Learned estimates of DFT results for materials that may not exist:

At the ML-r²SCAN level, Ba3Y9Cu2Ni6Sb16 in C2/m shows a predicted electronic band gap of 0.0 eV.
At the ML-HSE06 with spin–orbit coupling level, the interface of germanium with Ga0.1875In0.8125P, strained to In0.375Al0.625As (001) (remark: this method failed a lab check) shows a valence band discontinuity ΔE_v (positive if higher in the first layer) of 1.0 eV.
At the ML-HSE06 level, BaC6H in P-3m1 shows a predicted electronic band gap of 0.0 eV.
At the ML-r²SCAN level, NaSmUO5 in P21/c (absolute temperature 300 K) shows a monoisotopic lattice thermal conductivity of 2.5 W/mK.